These calculated values have been blurred a little, so none is exact

When the N-H pair (N_{O}–H_{i}) in ferroelectric orthorhombic HfO2 is calculated with approximate HSE06 hybrid DFT (remark: the host may rearrange around N_O–H_i(+6); N_O–H_i(+6) may not be converged; the host may rearrange around N_O(+7); N_O(+7) may not be converged), the binding energy of the complex (energy cost of separating the pair) for Fermi level at the host's own trapped hole's level is -0.86 eV.
When the Sn-vacancy pair (Sn_{In}–v_{Ga}) in Ga1 In1 O4 Zn1 (P2/m, #10) (ordered arrangement of the alloy atoms) is calculated with approximate HSE06 hybrid DFT (remark: v_Ga can rearrange into a lower defect), the binding energy of the complex (energy cost of separating the pair) for (Sn_{In}–v_{Ga})′′ from Sn_{In}^{•} + v_{Ga}′′′ is 1.08 eV.
We ran approximate HSE06 hybrid DFT on the B-Sc pair (B_{C}–Sc_{Si}) in 4H-SiC (remark: B_C–Sc_Si can rearrange into a lower defect) and found that its binding energy of the complex (energy cost of separating the pair) for (B_{C}–Sc_{Si})^{×} from B_{C}^{×} + Sc_{Si}^{×} is 0.82 eV.
When C on N's site next to F on N's site in wurtzite GaN (P63mc) is calculated with approximate HSE06 hybrid DFT, the binding energy of the complex (energy cost of separating the pair) for (C_{N}–F_{N})^{•} from C_{N}′ + F_{N}^{••} is 1.37 eV.